Machine-learning estimates, not calculations

We ran surrogate HSE06 on Zr_int in charge state +2 in ZnTe [F-43m] (zinc-blende) and found that its migration energy is 1.58 eV. When Si migration by the vacancy mechanism in ZnS [F-43m] (zinc-blende, on Zn's site, paired with a vacancy of Zn, charge 0) is calculated with ML-predicted HSE06, the migration barrier is 2.12 eV. When vacancy-assisted Be on Cd sites (with V_Cd) [-2] in CdTe (zinc-blende) is calculated with estimated HSE06, the migration energy is 1.62 eV. We ran estimated HSE06 on interstitial Cu beside substitutional W on the Ge sublattice in quartz-type GeO2 and found that its binding energy (positive if they attract) (W_Ge(0) + Cu_i(+1) → W_Ge–Cu_i(+1)) is 0.62 eV. We ran ML-predicted HSE06 on the Re_Al-Si_N pair in wurtzite AlN and found that its association energy for Re_Al(-1) + Si_N(-1) → Re_Al–Si_N(-2) is 0.38 eV. We ran ML-predicted HSE06 on N_int [-1] in HfZrO4 (ordered ferroelectric) and found that its rate-limiting migration barrier is 1.04 eV. When a single Sr atom replacing Al adjacent to the O monovacancy in θ-Al2O3 is calculated with ML-predicted HSE06, the fixed-charge binding energy (q = +1) is 2.89 eV. When the Ge_Ca–V_Ca complex, q = -2 in fluorite CaF2 is calculated with ML-r2SCAN, the rate-limiting migration barrier is 1.75 eV. We ran surrogate HSE06 on a complex of interstitial Cu and an interstitial Mn atom at nearest-neighbour separation in c-Si and found that its defect-pair binding energy for Cu_i(0) + Mn_i(0) → Cu_i–Mn_i(0) is 0.87 eV. When Y at an interstitial site as a nearest neighbour of the Na_i defect in cubic Y2O3 [Ia-3] is calculated with ML-predicted HSE06 (remark: shallow levels aren't counted), the +3/+2 level relative to the VBM is 4.12 eV. When substitutional Si on the Ga site in the first coordination shell of W occupying one Ga site in zinc-blende GaAs is calculated with ML-HSE06, the binding energy evaluated at the conduction band's bottom is 0.34 eV. We ran estimated HSE06 on the Al_Zr-P_Zr pair in monoclinic ZrO2 (remark: shallow levels aren't counted) and found that its ε(+1/0) above the valence band maximum is 0.86 eV. When Cl at an interstitial site and substitutional N on the O site on neighbouring sites in bixbyite Sc2O3 is calculated with ML-HSE06 (remark: shallow levels aren't counted), the E(-1/-2) − E_VBM is 4.32 eV. We ran surrogate HSE06 on a complex of Be substituting for Ga and interstitial Ga at nearest-neighbour separation in wurtzite GaN and found that its reaction energy gain for Be_Ga(-1) + Ga_i(+3) → Be_Ga–Ga_i(+2) is 4.18 eV. We ran estimated HSE06 on N replacing an O atom beside substitutional C on the O sublattice in B1 MgO and found that its equilibrium binding energy at mid-gap is 1 eV. We ran ML-predicted HSE06 on one P atom in place of a host Ge atom as a nearest neighbour of one Mg atom in place of a host Ge atom in SiGe, ordered as zinc blende (the real alloy is random) and found that its binding energy evaluated at the conduction band's bottom is 0.76 eV. We ran estimated HSE06 on a complex of substitutional Lu on the C sublattice and an extra, interstitial Cl atom in C [Fd-3m] and found that its association energy for Lu_C(-1) + Cl_i(0) → Lu_C–Cl_i(-1) is 1.69 eV. We ran estimated HSE06 on a complex of Zn replacing a Sn atom and Zr substituting for Sn in rutile SnO2 (remark: shallow levels aren't counted) and found that its 0/-1 level relative to the VBM is 1 eV. When Sn substituting for La and Cu at an interstitial site side by side in rhombohedral perovskite LaAlO3 is calculated with surrogate HSE06, the complex binding energy for total charge +2 is 0.47 eV. We ran surrogate HSE06 on a nearest-neighbor pair of an extra, interstitial Ni atom and C on the O site in fluorite CeO2 (remark: shallow levels aren't counted) and found that its 0/-1 level, VBM-referenced is 2.79 eV. We ran ML-predicted HSE06 on Ga at a C site paired with Ti on the Si site in 3C-SiC (remark: shallow levels aren't counted) and found that its 0/-1 transition level relative to the CBM (downward) is 0.83 eV. We ran ML-r2SCAN on the 0 state of Hf_int in YF3 [Pnma] (orthorhombic) and found that its diffusion barrier is 1.08 eV. When Li at a site normally held by W adjacent to C occupying one Se site in bulk 2H-WSe2 is calculated with surrogate HSE06 (remark: shallow levels aren't counted), the (+1/0) level measured from the valence band maximum is 0.1 eV. We ran surrogate HSE06 on the first-neighbour pair formed by Mg occupying one Hf site and the O_i defect in monoclinic HfO2 and found that its binding energy (positive if they attract) (Mg_Hf(-2) + O_i(0) → Mg_Hf–O_i(-2)) is 0.6 eV.